Predictions of a model fitted to DFT for possibly hypothetical materials:

We ran ML-DFT (r2SCAN) on the La2Te3(0 0 1) surface (space group Fddd, No. 70) (from the bulk band edges) and found that its ionization energy is 5.1 eV.
When the SnAl8In8Zn7O32(1 1 5) surface (space group Fmm2, No. 42) (from the bulk band edges) is calculated with ML-hybrid DFT (HSE06), the ionization energy is 5.6 eV.
When the (001) surface of Ba4Sn3O10 (space group I4/mmm) (from the bulk band edges) is calculated with ML-hybrid DFT (HSE06), the ionization energy is 4.8 eV.
We ran ML-DFT (r2SCAN) on the Mn2RaAs2(3 0 1) surface (space group I4/mmm, No. 139) (from the bulk band edges) and found that its ionization energy is 3.5 eV.